compound, symmetry, case, theory, result
orthorhombic Si5ZnGa6, Immm, -, ML-r²SCAN, minimum plasma frequency 4.30 eV
monoclinic ReO2N, Cc, T/K = 300, ML-r²SCAN+rVV10, upper cut-off frequency enclosing 50% of the integrated spectral thermal conductivity κ(ω) 65.2 1/cm